Estimates for ideal, clean interfaces

[ML-predicted r²SCAN+rVV10] TiO2(100) [P42/mnm] covered by La4O4Se3(100): work of separation = 0.4 J m-2
[ML-predicted r²SCAN+rVV10] Ge(100) covered by CaF2(111): work of separation = 0.4 J m-2
[ML-predicted r²SCAN+rVV10] Zr(10-10) covered by YNi2(100): work of separation = 3.5 J m-2
[ML-predicted r²SCAN+rVV10] SrPd5(10-10) covered by Rh(111): work of separation = 3.4 J m-2
[ML-predicted r²SCAN+rVV10] MgCu2(110) covered by ZrTe3(001): work of separation = 1.3 J m-2
[ML-predicted r²SCAN+rVV10] SnO2(110) covered by Nb2Se(100) (remark: this method failed a lab check: work of separation): work of separation = 1.6 J m-2
[ML-predicted r²SCAN+rVV10] Ni(001) on top of NbC(110) (remark: this method has passed no lab check, and failed one on pairs that react): work of separation = 4.5 J m-2
[ML-predicted r²SCAN+rVV10] tetragonal HfO2(100) covered by LaCuO3(01-12) (remark: this method failed a lab check: work of separation): work of separation = 1.7 J m-2
[ML-predicted r²SCAN+rVV10] V8N(100) covered by Cu2GeTe3(010): work of separation = 2.6 J m-2
[ML-predicted r²SCAN+rVV10] SrMg2N2(10-11) covered by NbB2(10-11) (remark: this method failed a lab check: work of separation): work of separation = 1.2 J m-2
[ML-predicted r²SCAN+rVV10] Ba2MgWO6(111) covered by TaN(10-11) [P-6m2] (remark: this method failed a lab check: work of separation): work of separation = 2 J m-2
[ML-predicted r²SCAN+rVV10] ScAs(100) covered by LaRu2(110): work of separation = 2.3 J m-2
[ML-predicted r²SCAN+rVV10] In2Si2O7(010) covered by cubic TaN(100) (remark: this method failed a lab check: work of separation): work of separation = 2.6 J m-2
[ML-predicted r²SCAN+rVV10] Sr(10-10) covered by Zr(0001): work of separation = 1.8 J m-2
[ML-predicted r²SCAN+rVV10] NiBr2(0001) covered by Ti5Se4(100) (remark: this method failed a lab check: work of separation): work of separation = 0.3 J m-2
[ML-predicted r²SCAN+rVV10] CaZnF4(001) covered by hexagonal GaN(11-20): work of separation = 2 J m-2
[ML-predicted r²SCAN+rVV10] SrZnO2(001) covered by HgCdO2(010): work of separation = 1.5 J m-2
[ML-predicted r²SCAN+rVV10] HfSiO4(100) covered by Na3OCl(100): work of separation = 1.2 J m-2
[ML-predicted r²SCAN+rVV10] NaH(100) covered by ZrGeO4(001): work of separation = 0.7 J m-2
[ML-predicted r²SCAN+rVV10] Pd5B2(201) covered by Ti6O(0001): work of separation = 4.7 J m-2
[ML-predicted r²SCAN+rVV10] TiAl(101) covered by Sc2C(0001): work of separation = 3 J m-2
[ML-predicted r²SCAN+rVV10] Bi2GeTe4(0001) covered by HoHg(111) (remark: this method failed a lab check: work of separation): work of separation = 2.2 J m-2
[ML-predicted r²SCAN+rVV10] Ba2SnO4(001) covered by Mo2GaC(10-12) (remark: this method failed a lab check: work of separation): work of separation = 1.2 J m-2
[ML-predicted r²SCAN+rVV10] SrCN2(01-12) covered by ZnSnP2(110): work of separation = 1 J m-2
[ML-predicted r²SCAN+rVV10] BeSe(110) covered by NiSi(111) (remark: this method failed a lab check: work of separation): work of separation = 1.2 J m-2
[ML-predicted r²SCAN+rVV10] Sc4C3(110) covered by BaO2(110): work of separation = 2 J m-2
[ML-predicted r²SCAN+rVV10] Re(0001) on top of TaN-terminated ε-TaN-type TaN(0001) (remark: this method has passed no lab check, and failed one on pairs that react): work of separation = 3.4 J m-2
[ML-predicted r²SCAN+rVV10] ZnPtF6(01-12) covered by cubic C(110): work of separation = 1 J m-2
[ML-predicted r²SCAN+rVV10] Ni3Se2(01-12) covered by Cr3Si(100): work of separation = 3 J m-2
[ML-predicted r²SCAN+rVV10] P63mc AlN(10-10) on Pnma BaH2(001): work of separation = 1.3 J m-2
[ML-predicted r²SCAN+rVV10] I4/mmm Bi2O2Se(112) on P4/nmm BiOI(001): work of separation = 0.3 J m-2
[ML-predicted r²SCAN+rVV10] Zr3Al3C5(0001) covered by TaS2(0001): work of separation = 3 J m-2